Estimates for ideal, clean interfaces

1. P-31m Ta2N(10-10) on R-3m AgScO2(01-12): ML-estimated r2SCAN+rVV10 (remark: this method failed a lab check: work of separation) ideal work of separation 2.5 J m⁻²
2. rhombohedral AlF$_3$(01$\bar{1}$2)/cubic Ge(111): ML-estimated r2SCAN+rVV10 ideal work of separation 0.6 J m⁻²
3. K(110) on LiGaO2(100) (β-NaFeO2 structure): ML-estimated r2SCAN+rVV10 (remark: this method failed a lab check: a work of adhesion's change between two substrates) ideal work of separation 1.1 J m⁻²
4. Pmn21 WTe2(001) on Pm-3m Ni3Ge(110): ML-estimated r2SCAN+rVV10 ideal work of separation 1.7 J m⁻²